According to ML-r²SCAN, PtAl₃ (Cmcm, no. 63) has a ρλ product along the least favorable axis of 20.8 ×10⁻¹⁶ Ω m².
At the ML-r²SCAN level, Ti2Ag4AsPd17 (C222) shows a ρλ product along the least favorable axis of 25.1 ×10⁻¹⁶ Ω m².
According to ML-r²SCAN, Hf₂In₂C (R-3m, no. 166) has a ρλ product along the least favorable axis of 49.7 ×10⁻¹⁶ Ω m².
At the ML-r2SCAN+rVV10 level, YAg3Bi8 (R-3) shows a ρλ product along the least favorable axis of 25.8 ×10⁻¹⁶ Ω m².
According to ML-r²SCAN, MnIr₃Ag₂ (P4/mmm, no. 123) has a ρλ product along the least favorable axis of 24.8 ×10⁻¹⁶ Ω m².
According to ML-r²SCAN, Ba₂Sr₃Pd₂ (C2/m, no. 12) has a ρλ product along the least favorable axis of 61 ×10⁻¹⁶ Ω m².
According to ML-r²SCAN, CoSn₂Si₂ (P1, no. 1) has a ρλ product along the least favorable axis of 60 ×10⁻¹⁶ Ω m².
At the ML-r²SCAN level, Sc8AuGa2 (C2/m) shows a ρλ product along the least favorable axis of 52 ×10⁻¹⁶ Ω m².